ML-r²SCAN with HSE06 band edges gives TaNi on BP(110) (remark: this method failed a lab check) an electron injection barrier of 1.3 eV.